Machine-learning estimates for possibly hypothetical materials (not calculations)

Calculations on PdAs2 on GaP(001) with ML-r2SCAN yield an interface energy of 0.97 J/m².
Calculations on Li₂SrW₂O₈ (P1̄, triclinic) with ML-r²SCAN+U (remark: without LO-TO splitting) yield a maximum zone-center phonon frequency (no LO-TO splitting) of 947 cm⁻¹.
Calculations on the (114) face of ErPt₅Fe₂ (I4/mmm, tetragonal) with ML-r2SCAN yield a work function φ of 4.66 eV.
Calculations on the (101̄0) face of KAlO₂ (P6₃/mmc, hexagonal) with ML-r2SCAN yield an ionization potential (IP) of 3.20 eV.
With ML-r2SCAN, we obtain for the (001) face of Ba₂SnO₄ (Cmce, orthorhombic) (from the bulk band edges) an ionization potential (IP) of 5.62 eV.
Calculations on Co₂ZrMo (P4̄m2, tetragonal) with ML-r2SCAN yield a predicted VBM–CBM gap of 0.00 eV.
Calculations on amorphous Si51La49 oxynitride with 24% N with ML-r2SCAN (remark: a learned potential made the glass) yield a predicted gap with tail states of 3.36 eV.
Calculations on the (111̄) face of Mn₂Co₄ZnAs (P2₁/m, monoclinic) with ML-r2SCAN yield a work function φ of 4.25 eV.
With ML-r²SCAN+rVV10, we obtain for the Heusler Co₂FeSi (111)/cubic Mo₃Ge (110) interface, coincidence cell 3 (remark: this method failed a lab check) a work of interfacial separation of 5.63 J/m².
Calculations on non-crystalline GeSbSe (atomic ratio Ge:Sb:Se = 22:9:69) with ML-r²SCAN+D3 (remark: a learned potential made the glass) yield a formation energy per atom (ΔE_f) of -0.16 eV per atom.
Calculations on Sc₂Hf₂N₃ (P6₃mc, hexagonal) with ML-r2SCAN yield a predicted VBM–CBM gap of 0.00 eV.
Calculations on BaNb₂SiO₈ (I4̄m2, tetragonal) with ML-HSE06 yield a predicted VBM–CBM gap of 3.89 eV.
Calculations on a-Ta₀.₆₅Nb₀.₁₉Ti₀.₁Zr₀.₀₆O₂.₄₂ with ML-r2SCAN (remark: a learned potential made the glass) yield a static k value of 20.8.
Calculations on Ho₂Ni₂Pb (Cmmm, orthorhombic) with ML-r2SCAN (remark: 4f levels left out) yield a predicted VBM–CBM gap of 0.00 eV.
With ML-r²SCAN+rVV10 with HSE06 band edges, we obtain for trigonal HfS₂ (0001) grown on cubic TiCoSb (110) a valence band offset ΔE_v (positive if lower in TiCoSb) of -0.83 eV.
With ML-r2SCAN, we obtain for CaZrP2 (I41/amd) (remark: without LO-TO splitting) a maximum zone-center phonon frequency (no LO-TO splitting) of 323 cm⁻¹.